{"formula": "NiFe2(P2O7)2", "sg": "P21/c", "xc": "ML-r2SCAN+U and HSE06", "static relative permittivity": 7.9}
{"formula": "GaCo5Pd3", "sg": "I4/mmm", "xc": "ML-r2SCAN meta-GGA", "incompressibility [GPa]": 184}
{"formula": "TaPd3 on AlGaSb2(001)", "xc": "ML-r2SCAN meta-GGA", "energy per unit interface area [J m⁻²]": 0.13}
{"formula": "AlSc on a-SiO2", "xc": "ML-r2SCAN meta-GGA", "remark": "a learned potential made the glass", "work of adhesion Wad for rigid separation [J m⁻²]": 2.51}
{"formula": "M-LiTa3O8(010)/trigonal AlPO4(10-10) stack, fit 2", "xc": "ML-r2SCAN+rVV10 with HSE06 band edges", "hole barrier from LiTa3O8 into AlPO4 [eV]": 1.76}
{"formula": "CuPt2Sn4", "sg": "R-3m", "xc": "ML-r2SCAN meta-GGA", "Drude plasma frequency [eV]": 6.03}
{"formula": "Sc8Ni2Cd", "sg": "Immm", "xc": "ML-r2SCAN meta-GGA", "estimated electronic band gap [eV]": 0.00}
{"formula": "Ra3Cu2H8", "sg": "P23", "xc": "ML-HSE06 hybrid DFT", "estimated electronic band gap [eV]": 3.04}
{"formula": "trigonal SrMg2As2(0001)/hexagonal CdS(10-10) stack", "xc": "ML-r2SCAN+rVV10 with HSE06 band edges", "hole barrier from SrMg2As2 into CdS [eV]": 1.09}
{"formula": "Re(0001) bonded to V-ended SrVO3(001)", "xc": "ML-r2SCAN+rVV10", "remark": "this method failed a lab check", "work of separation [J m⁻²]": 2.50}
{"formula": "Ba3RhSe5", "sg": "P63/mcm", "case": "(21-30)-oriented surface", "xc": "ML-GGA-PBEsol", "work function [eV]": 2.77}
{"formula": "TaCuPt2", "sg": "Cmcm", "case": "(001)-oriented surface", "xc": "ML-BEEF-vdW, on RPBE's structures", "BEEF-vdW hydrogen adsorption energy E_ads [eV]": -0.36}
{"formula": "Ta with Cd in solid solution (450 K)", "xc": "ML-r2SCAN meta-GGA", "grain boundary segregation free energy [eV]": -0.43}
{"formula": "ZrTiS4", "sg": "P2/m", "xc": "ML-HSE06 hybrid DFT", "estimated electronic band gap [eV]": 0.94}
{"formula": "bilayer FeI2", "xc": "ML-r2SCAN+rVV10", "remark": "this method failed a lab check", "work of separation [J m⁻²]": 0.216}
{"formula": "amorphous S64La36 oxide", "xc": "an ML model of a learned potential", "ρ [g/cm^3]": 4.00}